Surrogate-model predictions

We ran estimated r2SCAN+rVV10 on an AuCu3-type TmIn<sub>3</sub>(111)/6H SiC(0001)B junction (remark: this method failed a lab check: work of separation) and found that its W<sub>sep</sub> is 3.18 J m⁻².
We ran estimated r2SCAN+rVV10 on a cubic TiIr<sub>3</sub>(100)/cubic HfRu(100) junction and found that its W<sub>sep</sub> is 5.96 J m⁻².